ML-r2SCAN meta-GGA predicts that RbB(SO4)F2 in Pna21 has an electronic permittivity of 2.09.

ML-HSE06 hybrid DFT gives Li5NbO5 in C2/c an electronic permittivity of 3.20.

ML-r2SCANh predicts that Ba3Ta2O5N2 in Cmc21 has an electronic permittivity of 4.99.

ML-HSE06 hybrid DFT predicts that NiMoO4 in P21/c has an electronic permittivity of 3.88.

ML-r2SCAN meta-GGA predicts that K2BSeO4F3 in P1 has an electronic permittivity of 2.14.

ML-r2SCAN meta-GGA gives MgCdS2 in R3m an electronic permittivity of 4.56.

ML-HSE06 hybrid DFT gives Mg3MnO4 in Pmn21 an electronic permittivity of 2.99.

ML-r2SCAN meta-GGA gives BaCaZnAs2O6 in P63mc an electronic permittivity by r2SCAN of 3.43.

ML-HSE06 hybrid DFT predicts that La5O4(SeO3)2Br3 in C2/m has an electronic permittivity of 3.72.

ML-HSE06+D3 gives LiAuTe2 in I-42d an electronic permittivity of 10.3.

ML-HSE06 hybrid DFT gives Cd15Te4Se3S8 in P1 an electronic permittivity of 6.07.

ML-HSE06 hybrid DFT gives CsFe2F6 in Pnma an electronic permittivity of 2.47.